Estimates from a network trained on simulations for materials that may not exist (not first-principles results):

With an ML model of the study of adsorption in HSE06 (starting from r2SCAN's structures), we obtain for the (001) surface of Mn11As8 (Pnma) an E_ad of H using HSE06 of -0.40 eV.
With ML-DFT-r2SCAN, we obtain for the (100) surface of BeIn2GeN4 (Pmn21) a surface energy of 1.54 J/m2.
Calculations on MoTl4F7 (I-4m2, no. 119) with ML-r2SCAN+U yield an estimated band gap E_g of 2.71 eV.
Calculations on the (011) surface of LuBi7O12 (C2/c) (from the bulk band edges) with ML-DFT-r2SCAN yield an E_vac − E_VBM of 5.05 eV.
With ML-r2SCAN with HSE06 band edges, we obtain for vanadium on the Ga site in SnGaBaH (P3m1, no. 156) (remark: further charges may be stable) a (−/0) acceptor level above the valence band of 0.56 eV.
With ML-DFT-r2SCAN, we obtain for a (10-1)-oriented Mg15CaSi8 surface (Pm, no. 6) a surface energy of 0.84 J/m2.
Calculations on C8H5Tb5 (P-1, no. 2) with ML-r2SCAN+rVV10 yield a shear modulus μ of 54 GPa.
With ML-r2SCAN+rVV10, we obtain for KTbCdTe3 (Cmcm) (remark: 4f levels left out) an estimated band gap E_g of 1.79 eV.
Calculations on Ni(111)/Ti-terminated Ti3SiC2(0001) with ML-r2SCAN+rVV10 (remark: this method failed a lab check) yield an ideal work of separation of 5.30 J/m2.
With ML-HSE06 on a learned potential's paths, we obtain for vacancy-mediated Sr self-diffusion in SrO (C222_1, no. 20) (ion charge: 2, path: the easiest) an E_mig of 1.11 eV.
Calculations on the (-111) surface of Cs3KSnO4 (P-1) with ML-DFT-r2SCAN yield a surface energy of 0.31 J/m2.
Calculations on Sr(001) on CaF2(110) (fluorite structure) with ML-r2SCAN+rVV10 with HSE06 band edges yield a barrier height Φ_Bn of 1.69 eV.
With ML-DFT-r2SCAN, we obtain for a (100)-oriented Hg2S2O7 surface (P2, no. 3) a surface energy of 0.19 J/m2.
With an ML model of the study of a defect (r2SCAN+rVV10, against HSE06's band edges), we obtain for O on the S site in SnCdAg2Se2S2 (C2, no. 5) (remark: further charges may be stable) a defect formation energy for a midgap Fermi level, minimized over the allowed atomic chemical potentials of 1.13 eV.
With ML-DFT-r2SCAN, we obtain for ordered K1.5Li0.5CdO3 (P6_3/mmc, no. 194) an average electron effective mass of 0.93 m0.
Calculations on an Ir(111) (Fm-3m) contact on LiOH(001) (P4/nmm) with ML-r2SCAN+rVV10 with HSE06 band edges (remark: this method failed a lab check) yield a barrier height Φ_Bn of 4.15 eV.
Calculations on Pt2MnTi (I-4m2, no. 119) with ML-DFT-r2SCAN yield an enthalpy of formation of -0.85 eV/atom.
With ML-r2SCAN+rVV10, we obtain for a (1-10)-oriented C2H6N2S surface (P-1, no. 2) an E_vac − E_VBM of 5.32 eV.
With an ML model of the study of a defect (r2SCAN+rVV10, against HSE06's band edges), we obtain for C on the Sb site in ordered Sb2Se2.25S0.75 (P-1, no. 2) (remark: further charges may be stable) a defect formation energy for a midgap Fermi level, minimized over the allowed atomic chemical potentials of 2.50 eV.
With ML-r2SCAN+rVV10, we obtain for the Pd(111) (Fm-3m)/MgB2(10-11) (P6/mmm) interface (remark: this method failed a lab check) an ideal work of separation of 3.77 J/m2.
With ML-DFT-r2SCAN, we obtain for Al2Ni2Mo13Pt4 (Pm-3) a shear modulus μ of 114 GPa.
Calculations on a neutral Sc vacancy in ScNiGa2 (Cmcm) (Sc-rich) with ML-DFT-r2SCAN yield a formation energy of 3.32 eV.
Calculations on Ge2AsO2 (C2/m, no. 12) with ML-r2SCAN+rVV10 (remark: without LO-TO splitting) yield a highest Γ-point phonon frequency of 682 cm^-1.
Calculations on Ba3SrTe2S2 (P4/mmm) with ML-r2SCAN+rVV10 yield an effective mass of a hole (m*_h) of 0.70 m0.